Estimates for ideal, clean interfaces

Compound  Method  Remark  Result
tetragonal ZrSiSe(001) deposited on orthorhombic GeAsSe(001)  ML-estimated r²SCAN+rVV10  this method failed a lab check: work of separation  ideal work of separation (W_sep) 0.31 J m-2
I4/mmm Y2BiO2(101) on Im-3m Fe(111)  ML-estimated r²SCAN+rVV10  -  ideal work of separation (W_sep) 1.79 J m-2
W(100) [Im-3m] deposited on cubic PrHg(111)  ML-estimated r²SCAN+rVV10  -  ideal work of separation (W_sep) 3.07 J m-2
cubic Na(100) deposited on cubic V3Sn(110)  ML-estimated r²SCAN+rVV10  -  ideal work of separation (W_sep) 1.29 J m-2
tetragonal Ti5Te4(100) deposited on tetragonal InGaAs2(112) [zincblende (110)]  ML-estimated r²SCAN+rVV10  this method failed a lab check: work of separation  ideal work of separation (W_sep) 0.39 J m-2
Pb(001)/TiSi2(001) (C49 type) stack  ML-estimated r²SCAN+rVV10  this method has passed no lab check, and failed one on pairs that react  separation work 1.22 J m-2
orthorhombic CaH2(001) deposited on monoclinic Zn2V2O7(110)  ML-estimated r²SCAN+rVV10  -  ideal work of separation (W_sep) 1.11 J m-2
Ccce AuSn4(001) on R-3m Bi2Te3(0001)  ML-estimated r²SCAN+rVV10  this method failed a lab check: work of separation  ideal work of separation (W_sep) 0.37 J m-2
cubic LuRh2(110) deposited on orthorhombic CaCl2(110)  ML-estimated r²SCAN+rVV10  this method failed a lab check: work of separation  ideal work of separation (W_sep) 0.78 J m-2
orthorhombic Ta3N5(110) deposited on orthorhombic ZnGeN2(010)  ML-estimated r²SCAN+rVV10  -  ideal work of separation (W_sep) 1.69 J m-2
cubic CoSi2(110) deposited on cubic YMg(100)  ML-estimated r²SCAN+rVV10  -  ideal work of separation (W_sep) 3.3 J m-2
cubic PrPt2(100) deposited on cubic Rh(110)  ML-estimated r²SCAN+rVV10  -  ideal work of separation (W_sep) 4.34 J m-2
hexagonal PdTe(0001) deposited on cubic Mo(110)  ML-estimated r²SCAN+rVV10  -  ideal work of separation (W_sep) 3.27 J m-2
Cd(0001) on TiSi2(010) (C54 structure)  ML-estimated r²SCAN+rVV10  this method has passed no lab check, and failed one on pairs that react  separation work 1.4 J m-2
hexagonal YGa2(0001) deposited on W(110) [Im-3m]  ML-estimated r²SCAN+rVV10  -  ideal work of separation (W_sep) 3.62 J m-2
Hf(0001)/CrB-type VB(101) stack  ML-estimated r²SCAN+rVV10  this method has passed no lab check, and failed one on pairs that react  separation work 4.56 J m-2